## P-42m AgIn5Se8(001) on P3221 SiO2(10-11), fit 2
ML-r2SCAN+rVV10 with HSE06 band edges results
valence offset (film less substrate): 3.50 eV